Output of a DFT surrogate (not simulated directly):

Crystal; Space group; Method; Energy difference from the first conduction band to the next with the same spin [eV]
VNaFr2OF5; #107; ML-r2SCAN+U; 0.03
V2MnF6; #136; ML-r2SCAN+U; 0.95